ML-r2SCAN predicts that monoclinic Na8Ni5O10 [Cm] has a maximum phonon gap of 14 cm^-1. ML-r2SCAN predicts that triclinic C11H12CoN2O4 [P-1] has a maximum phonon gap of 1330 cm^-1. ML-r2SCAN+U predicts that MoSbAsO6 [P-31c] has a maximum phonon gap of 18 cm^-1. ML-r2SCAN+rVV10 predicts that Si10H12CdSb4O4 [P-1] has a maximum phonon gap of 1364 cm^-1. ML-r2SCAN predicts that tetragonal ordered Ba0.5Ca1.5PoO4 [I4/mmm] has a maximum phonon gap of 8 cm^-1. ML-r2SCAN predicts that cubic FrTlF3 [Fm-3m] has a maximum phonon gap of 71 cm^-1. ML-r2SCAN predicts that tetragonal Pd5GaSb2 [I4/mcm] has a maximum phonon gap of 0 cm^-1. ML-r2SCAN+rVV10 gives Ag2MgGeSe4 [Pc] a maximum phonon gap of 43 cm^-1.